{"compound": "CsTbCdSe3", "space_group": "Cmcm", "system": "temp. 300 K", "method": "ML-r2SCAN+rVV10", "phonon thermal conductivity of the isotopically pure crystal [W/mK]": 1.30}
{"compound": "Mg2IrSn", "space_group": "P42/mnm", "system": "(100) face", "method": "ML-r2SCAN meta-GGA", "work function φ [eV]": 3.65}
{"compound": "LaYHgSb3", "space_group": "Amm2", "method": "ML-r2SCAN+rVV10", "shear modulus μ [GPa]": 31.0}
{"compound": "amorphous yttrium-arsenic-boron (11 at.% Y, 21 at.% As and 68 at.% B)", "method": "ML-r2SCAN with HSE06's shift", "remark": "a learned potential made the glass; this method failed a lab check", "estimated optical gap E_opt from Tauc extrapolation [eV]": 2.60}